- monoclinic Ca2Si2Sb2As3 (space group P21/m): ML-HSE estimated band gap 0.00 eV
- rhombohedral GdLi2RbI6 (space group R3): ML-HSE estimated band gap 4.01 eV
- Ba3Ta2O8 (space group I41/a): ML-HSE estimated band gap 6.05 eV
- tetragonal Ni2BaAsP (space group I4mm): ML-HSE estimated band gap 0.00 eV